Machine-learning estimates, not calculations

crystal, method, remark, work of separation [J m⁻²]
tetragonal iron palladium (001)/cubic zirconium dodecaboride (100) stack, ML-predicted r2SCAN+rVV10, -, 5.56
monoclinic Ni3Sn4(001)/orthorhombic palladium disulfide (001) stack, ML-predicted r2SCAN+rVV10, this method failed a lab check: work of separation, 0.91